In place of calculations or measurements, all entries below give a machine-learned model's estimate of what the named method would yield. Some random noise has been added.

Result for a pair of adjacent defects in GaSb (F-43m) comprising a single vanadium interstitial and the Se-on-Sb substitution, ML-HSE06 level, pair binding energy (energy of the isolated neutral defects minus that of the neutral pair): 0.48 eV.
Going by ML-HSE06, the pairing energy (isolated neutral defects minus neutral pair, positive if bound) for a defect pair in SnO2 with substitutional Mn on the Sn site next to one C atom in place of a host O atom should be 2.0 eV.
We consider Co at an interstitial site as a nearest neighbour of one vanadium atom in place of a host Ge atom in quartz-type GeO2, for which the ML-HSE06 binding energy (cost of moving the two defects far apart, all species neutral) is 1.1 eV.
In ML-HSE06, the pair binding strength (energy by which the neutral pair lies below its separate neutral constituents) associated with one Si atom in place of a host W atom in the first coordination shell of P on the S sublattice in monolayer WS2 is about 0.9 eV.
We consider an interstitial N atom and S at an interstitial site in adjacent positions in the Al2O3 (C2/m) lattice, for which the ML-HSE06 pair stabilization energy (energy saved by combining two neutral defects into a neutral complex) is 2.7 eV.
For the neutral-pair binding energy (positive when the pair is more stable than its separate neutral parts) for a pair of adjacent defects in rutile TiO2 comprising the V_O defect and the Pd_i defect, the ML-HSE06 value is 1.9 eV.
The predicted neutral-pair binding energy for Si at a site normally held by Al in the first coordination shell of the Pd_i defect in wurtzite AlN, using ML-HSE06, is about 1.2 eV.
